To the reader: each result here is what a machine-learned model estimates the named functional would give, not a calculation or measurement. Some random noise has been added.

In the ML-r2SCAN description of an interface between Yb (fcc) and Si(111) containing the Pt_i defect (remark: an idealized interface), the segregation energy (best interface site versus semiconductor bulk, negative values favour pile-up) is -3.2 eV.
Our ML-r2SCAN estimate of the interfacial segregation energy for the H_i defect at the interface between Zr5Si3 and Ge(110) (remark: an idealized interface) is -2.0 eV.
We consider the Be-on-Si substitution at the interface of LaSe (relaxed from COD 1539378) on Si(111) (remark: an idealized interface), for which the ML-r2SCAN segregation energy (minimum dopant energy over interface sites minus its energy within the semiconductor) is about -1.8 eV.
ML-r2SCAN segregation energy for Nb on SiGe(110) with an interstitial Nb atom at the interface (remark: an idealized interface): -2.68 eV.
Here the interfacial segregation energy for a single Li interstitial placed at the Gd3Si5-on-SiGe(110) interface (remark: an idealized interface) is given by ML-r2SCAN as -0.2 eV.
This section concerns one Ag atom in an interstitial position at the junction of Ti2Pd3 and Si(001) (remark: an idealized interface), whose best-site segregation energy in ML-r2SCAN is -2.3 eV.
Going by ML-r2SCAN, the bulk-to-interface segregation energy for the Pd5B2/Si(111) heterointerface hosting interstitial Li (remark: an idealized interface) should be -1.1 eV.
The interfacial segregation energy (energy at the preferred interface site, taking the semiconductor interior as zero) that ML-r2SCAN assigns to Bi at a site normally held by Si located at the SiGe(110)/ZrGe2 boundary (remark: an idealized interface) is -1.3 eV.
For the segregation energy per dopant atom for the Au interstitial in the interfacial region of Ni3Si/Ge(001) (remark: an idealized interface), the ML-r2SCAN value is -2.7 eV.
The minimum segregation energy (interface minus semiconductor interior, at the most favourable site) for a single N atom replacing Ge at the buried interface of amorphous Al0.8Y0.2O1.5-covered Ge(001) (remark: an idealized interface; a learned potential made the glass), according to ML-r2SCAN, is -1.6 eV.
If you need the segregation energy for interstitial Pt at the interface of Bi on Ge(111) (remark: an idealized interface), ML-r2SCAN gives -1.30 eV.
ML-r2SCAN | In on the Si sublattice at the interface that Si(001) forms with CaAl2 (relaxed from COD 1010450) (remark: an idealized interface) | minimum segregation energy (interface minus semiconductor interior, at the most favourable site) | -2.2 eV
